CdCN3H6Cl3 (Cc) / ML-r2SCAN+rVV10 / hole mass: 5 m0